Estimated by a model fitted to DFT

surrogate HSE06 predicts that a complex of a Cu interstitial and interstitial N in monoclinic HfO2 has a stabilization energy of the pair in Cu_i(+2) + N_i(+1) → Cu_i–N_i(+3) of -0.03 eV.